To the reader: each result here is what a machine-learned model estimates the named functional would give, not a calculation or measurement. Some random noise has been added.

Modelling the Mn–Al complex (Mn_Ge–Al_Ge) in germanium with estimated HSE06, one finds that the E_bind (> 0 is attractive) for neutral defects is about 0.0 eV.
The estimated r2SCAN value of the best-site segregation energy for the Zn-on-Si substitution at the interface that Si(111) forms with Fe₃Si (D03) (remark: an idealized interface) is -1.75 eV.
With estimated r²SCAN+rVV10, the relaxed work of adhesion for Na(110) bonded to fluorite-structured SrF₂(111) with 9.7e14 atoms/cm² of S in between (remark: this method failed a lab check: a work of adhesion's change between two substrates) is about 0.4 J/m2.
For the oxygen–cobalt complex (O_i–Co_i) in corundum (alumina), the binding energy (positive if they attract) (between neutral defects) expected from estimated HSE06 is 4.6 eV.
For an extra Au atom between lattice sites at the Si(001) face beneath a layer of ScNiSi (remark: an idealized interface), the interfacial segregation energy (energy at the preferred interface site, taking the semiconductor interior as zero) at the estimated r2SCAN level of theory is about -3.1 eV.
Method: estimated r²SCAN+rVV10; property: relaxed film-substrate work of separation; structure: Al(001) on rock salt-structured VN(001) with B at 5.3 atoms per nm² between them (remark: this method has passed no lab check, and failed one on pairs that react); value: 1.48 J/m2.
Q: What is the estimated r2SCAN separation energy per unit area (after relaxation, impurity kept on the side that minimizes the energy) for the interface between NiAl(110) and TaN(110) (rock salt type) containing O at an areal density of 8.6 nm^-2 (remark: not checked against measurements)? A: about 0.27 J/m2.
The estimated HSE06 result for the defect-defect binding energy of an adsorbed Co atom taken up by the V_Se defect in 1L-MoSe₂ (remark: all defects neutral) is 3.0 eV.
